Machine-learning estimates, not calculations

wurtzite GaN (space group P63mc), Hf on Ga's site next to interstitial Cr by estimated HSE (remark: shallow levels aren't counted) => (2+/+) double donor level above the valence band 2.1 eV
sapphire (Al2O3), pair made of lithium incorporated on the aluminum sublattice and nitrogen incorporated on the oxygen sublattice by estimated HSE => complex binding energy for Li_Al^{+} + N_O^{3+} -> (Li_Al–N_O)^{4+} (positive if bound) 3.84 eV
HfO2 (space group Pca21), diffusion of interstitial strontium, polar orthorhombic, charge state +2 by ML-estimated r²SCAN => migration barrier 2 eV
3C-SiC (space group F-43m), K on Si's site next to interstitial Mn by ML-HSE => complex binding energy for K_Si^{0} + Mn_i^{2+} -> (K_Si–Mn_i)^{2+} (positive if bound) 2.35 eV
diamond cubic Si (space group Fd-3m), vacancy of Si next to interstitial C by ML-estimated HSE => complex binding energy for V_Si^{0} + C_i^{+} -> (V_Si–C_i)^{+} (positive if bound) 3.17 eV